# Neural-network predictions for materials that may not exist (not first-principles results)

Formula  Symmetry  System  Method  Remark  (-1/0) acceptor level below the conduction band [eV]
BaAu2F8  P21/c  F vacancy  ML-DD-RSH-CAM  further charges may be stable  1.40
LiSbF6  R-3  S_F  ML-r2SCAN with HSE06 band edges  further charges may be stable  1.90
Rb2GeF6  P-3m1  S on F's site  ML-HSE06  further charges may be stable  3.17
AgBiO2  P3m1  V_Bi  ML-HSE06  further charges may be stable  1.71
Ba2TaVS6  C2/m  Vac_S  ML-r2SCAN with HSE06 band edges  further charges may be stable  0.02
BaCa2P2  P-3m1  C_P  ML-HSE06  further charges may be stable  0.84
Ca6GaN5  P63/mcm  S on N's site  ML-HSE06  further charges may be stable  0.01
Ge(TeO3)2  P21/c  Cr_Te  ML-HSE06  further charges may be stable  2.78
ordered In0.75Al0.25As  P-43m  substitutional vanadium impurity at the Al site  ML-DD-RSH-CAM  further charges may be stable  0.01
Hg3N2  Ia-3  N_i  ML-r2SCAN with HSE06 band edges  further charges may be stable  0.01
BPS4  I222  As_S  ML-DD-RSH-CAM  further charges may be stable  1.22
Ba2ScTaO6  Fm-3m  N_O  ML-HSE06  further charges may be stable  2.91